Machine-learning estimates, not calculations

estimated hybrid DFT (HSE06) gives the nitrogen-vacancy pair (N(i)–V(Hf)) in baddeleyite-type HfO2 (remark: shallow levels aren't counted) a (+/-) defect level above the top of the valence band of 1.95 eV.